- amorphous Sb52Mg48 oxynitride with 39% N: ML-DFT (r2SCAN) (remark: a learned potential made the glass) energy of formation -1.5 eV atom⁻¹
- lead(II) tungstate (P2/c): ML-r²SCAN+U estimated bandgap energy 3.1 eV
- Ca2LaNbO6 (R3), zirconium incorporated on the niobium sublattice (Zr_Nb), at the chemical potential limit most favorable to the defect: ML-r²SCAN with HSE06 band edges (remark: further charges may be stable) formation energy ΔE_f with the Fermi level at the center of the bandgap -0.7 eV
- RbSc4As4 (P-3m1): ML-DFT (r2SCAN) bulk modulus K 48 GPa
- SrMnP2 (Cmce): ML-DFT (r2SCAN) estimated bandgap energy 0.0 eV
- Sr0.5Ca0.5Zr0.75Hf0.25O3/AgTaO3 on Ba0.5Sr0.5TiO3(001): an ML model of a dielectric-dependent hybrid+SOC (remark: this method failed a lab check) CBO (AgTaO3 relative to Sr0.5Ca0.5Zr0.75Hf0.25O3) -1.8 eV
- Po3(PO4)2 (C2), (201)-oriented surface: ML-r²SCAN+U surface energy 0.3 J/m2
- CaGeSe2 (Pmc21): ML-r²SCAN+rVV10 G-modulus 27 GPa
- CeO2(110) (Fm-3m) covered by K3OI(110) (Pm-3m), fit 2: ML-r²SCAN+rVV10 with HSE06 band edges VBO (K3OI relative to CeO2) 1.7 eV
- Cs3Ta2Cu3Mo4O19 (I-4), temperature: 300: ML-DFT (r2SCAN) r2SCAN-BTE orientationally averaged lattice thermal conductivity at 300 K in the isotopically pure limit 0.8 W/mK
- AuZn on InGaAs2(001): ML-DFT (r2SCAN) interface energy per unit area 0.6 J/m2
- RaGeF6 (R-3), (01-12)-oriented surface, from the bulk band edges: ML-DFT (r2SCAN) valence band maximum below the vacuum level 9.7 eV
- amorphous Sr70Sn19Si11 oxide: ML-r²SCAN+rVV10 (remark: a learned potential made the glass) formation energy E_f -2.9 eV atom⁻¹
- TaNi3/O-terminated diamond(001) interface: ML-DFT (r2SCAN) interface energy per unit area -1.9 J/m2
- C16H10N4O5 (C2/c): ML-r²SCAN+rVV10 bulk modulus K 15 GPa
- W2Si (Fddd), (101)-oriented surface: ML-r²SCAN+rVV10 work function Φ 4.6 eV